Approximate values from a learned model for possibly hypothetical materials

Calculations on Bi<sub>80</sub>As<sub>9</sub>S<sub>11</sub> glass with ML-r2SCAN+D3 (remark: a learned potential made the glass) yield an energy of formation per atom of -0.2 eV per atom.
Calculations on HfNiAl2 (Cmcm) with ML-r²SCAN yield a shear modulus of 85 GPa.
With ML-r2SCAN+rVV10 with HSE06 band edges, we obtain for the TaC(100)–1L SnS interface (remark: this method failed a lab check) an electron Schottky barrier of 0.5 eV.
Calculations on C<sub>9</sub>H<sub>8</sub>F<sub>7</sub>BrSi (P-1) with ML-r2SCAN+rVV10 yield a CBM effective mass of 4 m₀.
With ML-r2SCAN+U+rVV10, we obtain for CrMoF<sub>6</sub> (R-3) a hole effective mass m<sub>h</sub>* of 8 m₀.
Calculations on Mg<sub>2</sub>InIrTeO<sub>8</sub> (P1) with ML-r²SCAN yield a CBM effective mass of 0.6 m₀.
Calculations on Mg<sub>3</sub>Ga<sub>4</sub>Al<sub>4</sub> (Immm) with ML-r²SCAN yield a predicted E<sub>gap</sub> of 0.0 eV.
With ML-r²SCAN, we obtain for Al<sub>0.51</sub>Si<sub>0.49</sub>O<sub>1.593</sub>N<sub>0.102</sub> glass (remark: a learned potential made the glass) a total dielectric constant (electronic + ionic) of 6.2.